Properties predicted by machine learning:

Calculations on the AlGaP (Al content 87.5%)/GaP interface on Al<sub>0.5</sub>Ga<sub>0.5</sub>P(001) with ML-HSE06 with spin–orbit coupling (remark: this method failed a lab check) yield a hole barrier from the first layer into the second of -0.54 eV. With ML-HSE06 with spin–orbit coupling, we obtain for the CdS<sub>0.25</sub>Se<sub>0.375</sub>Te<sub>0.375</sub>/CdSeTe (Te content 25%) interface on CdSe<sub>0.75</sub>Te<sub>0.25</sub>(001) (remark: this method failed a lab check) a hole barrier from the first layer into the second of 0.05 eV. With ML-HSE06 with spin–orbit coupling, we obtain for In0.1875Al0.75Ga0.0625As/In0.125Ga0.875As on Al0.5625Ga0.4375As(110) (remark: this method failed a lab check) a hole barrier from the first layer into the second of -0.40 eV. Calculations on In0.1875Al0.8125As0.5P0.5/In0.25Ga0.75As0.75P0.25 on GaAs(001) with ML-HSE06 with spin–orbit coupling (remark: this method failed a lab check) yield a hole barrier from the first layer into the second of -0.62 eV. Calculations on the Al<sub>0.0625</sub>Ga<sub>0.9375</sub>As<sub>0.5</sub>P<sub>0.5</sub>/In<sub>0.1875</sub>Al<sub>0.75</sub>Ga<sub>0.0625</sub>P interface on GaAs(001) with ML-HSE06 with spin–orbit coupling (remark: this method failed a lab check) yield a hole barrier from the first layer into the second of 0.63 eV. Calculations on Hg0.3125Zn0.6875S0.75Se0.25/GaAs0.875Sb0.125 on GaAs(001) with ML-HSE06 with spin–orbit coupling (remark: this method failed a lab check) yield a hole barrier from the first layer into the second of -1.14 eV. With ML-HSE06 with spin–orbit coupling, we obtain for the In<sub>0.875</sub>Ga<sub>0.125</sub>As<sub>0.375</sub>P<sub>0.625</sub>/ZnSTe (Te content 75%) interface on InP(001) (remark: this method failed a lab check) a hole barrier from the first layer into the second of -0.08 eV. Calculations on the In<sub>0.75</sub>Ga<sub>0.25</sub>As<sub>0.625</sub>P<sub>0.375</sub>/Hg<sub>0.3125</sub>Mg<sub>0.6875</sub>S<sub>0.9375</sub>Te<sub>0.0625</sub> interface on InP(001) with ML-HSE06 with spin–orbit coupling (remark: this method failed a lab check) yield a hole barrier from the first layer into the second of 1.05 eV. With ML-HSE06 with spin–orbit coupling, we obtain for In0.8125Ga0.1875P/Si0.125Ge0.875 on GaAs(110) (remark: this method failed a lab check) a hole barrier from the first layer into the second of -0.77 eV. With ML-HSE06 with spin–orbit coupling, we obtain for In0.375Ga0.625As0.25Sb0.75/Al0.75Ga0.25Sb on GaAs(001) (remark: this method failed a lab check) a hole barrier from the first layer into the second of 0.26 eV. With ML-HSE06 with spin–orbit coupling, we obtain for the In<sub>0.3125</sub>Al<sub>0.625</sub>Ga<sub>0.0625</sub>As/Al<sub>0.625</sub>Ga<sub>0.375</sub>As<sub>0.5</sub>Sb<sub>0.5</sub> interface on GaAs(001) (remark: this method failed a lab check) a hole barrier from the first layer into the second of -0.61 eV. Calculations on the InGaAs (In content 31.25%)/In<sub>0.25</sub>Ga<sub>0.75</sub>As<sub>0.9375</sub>P<sub>0.0625</sub> interface on In<sub>0.375</sub>Ga<sub>0.625</sub>P(001) with ML-HSE06 with spin–orbit coupling (remark: this method failed a lab check) yield a hole barrier from the first layer into the second of 0.06 eV. With ML-HSE06 with spin–orbit coupling, we obtain for the AlAsSb (Sb content 6.25%)/In<sub>0.125</sub>Al<sub>0.625</sub>Ga<sub>0.25</sub>P interface on InP(001) (remark: this method failed a lab check) a hole barrier from the first layer into the second of 0.14 eV. With ML-HSE06 with spin–orbit coupling, we obtain for the Al<sub>0.4375</sub>Ga<sub>0.5625</sub>As<sub>0.625</sub>P<sub>0.375</sub>/In<sub>0.25</sub>Al<sub>0.3125</sub>Ga<sub>0.4375</sub>As<sub>0.0625</sub>P<sub>0.9375</sub> interface on GaAs<sub>0.25</sub>P<sub>0.75</sub>(110) (remark: this method failed a lab check) a hole barrier from the first layer into the second of 0.22 eV. Calculations on the AlSb/AlGaSb (Al content 75%) interface on In<sub>0.6875</sub>Ga<sub>0.3125</sub>As(001) with ML-HSE06 with spin–orbit coupling (remark: this method failed a lab check) yield a hole barrier from the first layer into the second of -0.12 eV. With ML-HSE06 with spin–orbit coupling, we obtain for In0.4375Ga0.5625As/GaAs on Si(001) (remark: this method failed a lab check) a hole barrier from the first layer into the second of 0.17 eV. With ML-HSE06 with spin–orbit coupling, we obtain for the Hg<sub>0.125</sub>Zn<sub>0.875</sub>S<sub>0.5625</sub>Te<sub>0.4375</sub>/InGaP (In content 62.5%) interface on AlAs<sub>0.1875</sub>Sb<sub>0.8125</sub>(001) (remark: this method failed a lab check) a hole barrier from the first layer into the second of -0.10 eV. Calculations on the AlAsP (P content 18.75%)/In<sub>0.3125</sub>Al<sub>0.5625</sub>Ga<sub>0.125</sub>P interface on GaAs(001) with ML-HSE06 with spin–orbit coupling (remark: this method failed a lab check) yield a hole barrier from the first layer into the second of 0.12 eV. Calculations on the InSb/InAlAs (In content 31.25%) interface on InP(001) with ML-HSE06 with spin–orbit coupling (remark: this method failed a lab check) yield a hole barrier from the first layer into the second of 1.43 eV. With ML-HSE06 with spin–orbit coupling, we obtain for GaAs0.625Sb0.375/In0.625Al0.375As on AlAs0.9375P0.0625(001) (remark: this method failed a lab check) a hole barrier from the first layer into the second of 0.52 eV. Calculations on the AlGaN (Al content 93.75%)/ZnO interface on Al<sub>0.4375</sub>Ga<sub>0.5625</sub>N(10−10) with ML-HSE06 with spin–orbit coupling (remark: this method failed a lab check) yield a hole barrier from the first layer into the second of -0.80 eV. Calculations on the In<sub>0.5625</sub>Ga<sub>0.4375</sub>As<sub>0.375</sub>P<sub>0.625</sub>/In<sub>0.4375</sub>Al<sub>0.0625</sub>Ga<sub>0.5</sub>As<sub>0.875</sub>Sb<sub>0.125</sub> interface on InP(001) with ML-HSE06 with spin–orbit coupling (remark: this method failed a lab check) yield a hole barrier from the first layer into the second of -0.29 eV. Calculations on the InAlP (In content 68.75%)/GaAsSb (Sb content 93.75%) interface on GaAs<sub>0.0625</sub>Sb<sub>0.9375</sub>(001) with ML-HSE06 with spin–orbit coupling (remark: this method failed a lab check) yield a hole barrier from the first layer into the second of -0.87 eV. Calculations on the InAlP (In content 62.5%)/In<sub>0.75</sub>Ga<sub>0.25</sub>As<sub>0.3125</sub>P<sub>0.6875</sub> interface on InAs(110) with ML-HSE06 with spin–orbit coupling (remark: this method failed a lab check) yield a hole barrier from the first layer into the second of -0.20 eV.